Surrogate-model predictions

F-43m GaP(110) on Fm-3m K2O(110) by ML-predicted r2SCAN+rVV10 -> work of interfacial separation 1.07 J/m2
tetragonal Hf₂Si(001)/tetragonal Y₂Ge₂O₇(001) junction by ML-predicted r2SCAN+rVV10 (remark: this method failed a lab check: work of separation) -> work of interfacial separation 2.49 J/m2
cubic YPt₂(110)/cubic Ta(100) junction by ML-predicted r2SCAN+rVV10 -> work of interfacial separation 4.39 J/m2
hexagonal WS₂(0001)/tetragonal CuInTe₂(103) junction by ML-predicted r2SCAN+rVV10 -> work of interfacial separation 0.19 J/m2
monoclinic TiO(001)/hexagonal WN(0001) junction by ML-predicted r2SCAN+rVV10 -> work of interfacial separation 4.23 J/m2
hexagonal Ru(10-10)/hexagonal La₁₀Si₈O₃(10-10) junction by ML-predicted r2SCAN+rVV10 -> work of interfacial separation 3.92 J/m2
Im-3m Fe(110) on Fd-3m ScNi2(111) by ML-predicted r2SCAN+rVV10 -> work of interfacial separation 4.31 J/m2
P42/mnm MoO2(101) on Fd-3m LiGa(111) by ML-predicted r2SCAN+rVV10 -> work of interfacial separation 2.16 J/m2
I-43d Cu15Si4(110) on Ia-3 AgSbF6(110) by ML-predicted r2SCAN+rVV10 (remark: this method failed a lab check: work of separation) -> work of interfacial separation 1.22 J/m2
Im-3m Fe(100) on Fm-3m Ir2P(111) by ML-predicted r2SCAN+rVV10 -> work of interfacial separation 3.73 J/m2
W(110) [Pm-3n]/cubic TiW(110) [bcc (110)] junction by ML-predicted r2SCAN+rVV10 -> work of interfacial separation 5.5 J/m2
hexagonal Ru(10-11)/orthorhombic Cu₂CdSiSe₄(010) junction by ML-predicted r2SCAN+rVV10 (remark: this method failed a lab check: work of separation) -> work of interfacial separation 2.1 J/m2
I4/mmm Pa(110) on Pnma SrSnO3(001) by ML-predicted r2SCAN+rVV10 (remark: this method failed a lab check: work of separation) -> work of interfacial separation 5.03 J/m2
Im-3m Ta(110) on P63/mmc Sm(0001) by ML-predicted r2SCAN+rVV10 -> work of interfacial separation 3.11 J/m2
trigonal MgCl₂(0001)/trigonal Ac₂O₃(01-11) junction by ML-predicted r2SCAN+rVV10 -> work of interfacial separation 0.51 J/m2
Pmmn CuTe(001) on Pm-3m HfRu(100) by ML-predicted r2SCAN+rVV10 -> work of interfacial separation 2.27 J/m2
tetragonal NbAs(001)/orthorhombic CaAg(010) junction by ML-predicted r2SCAN+rVV10 -> work of interfacial separation 2.05 J/m2
P4/mmm TaRu(110) on Pm-3m BaSnO3(110) by ML-predicted r2SCAN+rVV10 (remark: this method failed a lab check: work of separation) -> work of interfacial separation 3 J/m2
Fm-3m Pt(111) on P63/mmc NiSb(10-10) by ML-predicted r2SCAN+rVV10 -> work of interfacial separation 2.5 J/m2
hexagonal CaAgAs(10-10)/tetragonal CuBSe₂(101) junction by ML-predicted r2SCAN+rVV10 -> work of interfacial separation 1.26 J/m2
P6/mmm VB2(10-12) on R-3m CuRhO2(10-11) by ML-predicted r2SCAN+rVV10 (remark: this method failed a lab check: work of separation) -> work of interfacial separation 3.91 J/m2
tetragonal Pd₄Se(110)/trigonal GeO₂(10-10) junction by ML-predicted r2SCAN+rVV10 (remark: this method failed a lab check: work of separation) -> work of interfacial separation 2.17 J/m2
MgGa₂O₄(001)/Ba(110) interface by ML-predicted r2SCAN+rVV10 (remark: this method failed a lab check: a work of adhesion's change between two substrates) -> work of separation (WoS) 1.17 J/m2
trigonal CaMg₂Sb₂(0001)/tetragonal InGaP₂(001) [zincblende (100)] junction by ML-predicted r2SCAN+rVV10 -> work of interfacial separation 1.08 J/m2
MoB₂(10−14)/Al(111) interface by ML-predicted r2SCAN+rVV10 (remark: this method has passed no lab check, and failed one on pairs that react) -> work of separation (WoS) 2.68 J/m2
tetragonal ZnSnAs₂(101)/hexagonal MoSe₂(0001) junction by ML-predicted r2SCAN+rVV10 -> work of interfacial separation 0.25 J/m2
cubic RbBr(100)/orthorhombic MoO₃(100) junction by ML-predicted r2SCAN+rVV10 -> work of interfacial separation 0.18 J/m2
P63/mmc Ru(10-11) on Pm-3m HoRh(100) by ML-predicted r2SCAN+rVV10 -> work of interfacial separation 4.61 J/m2
CuZn(110) on SrSnO3(001) (orthorhombic perovskite structure) by ML-predicted r2SCAN+rVV10 (remark: this method failed a lab check: a work of adhesion's change between two substrates) -> work of separation (WoS) 1.31 J/m2
polar orthorhombic hafnia-type HfO₂(110)/NiAl(110) interface by ML-predicted r2SCAN+rVV10 (remark: this method failed a lab check: a work of adhesion's change between two substrates) -> work of separation (WoS) 1.74 J/m2
cubic Ta₃Al₂C(100)/cubic BeS(110) junction by ML-predicted r2SCAN+rVV10 (remark: this method failed a lab check: work of separation) -> work of interfacial separation 1.32 J/m2
orthorhombic TaNi₃(001)/monoclinic In₂Ge₂O₇(010) junction by ML-predicted r2SCAN+rVV10 (remark: this method failed a lab check: work of separation) -> work of interfacial separation 2.11 J/m2